Rh$_3$MnSb$_4$ (P2$_1$/c, no. 14) by ML-r²SCAN+rVV10 → mean linear thermal expansion at 300 K 10.8 ppm/K
a-Ti$_{0.51}$La$_{0.25}$Hf$_{0.24}$O$_{1.875}$ by ML-r²SCAN+rVV10 (remark: a learned potential made the glass) → density 5.96 g/cm³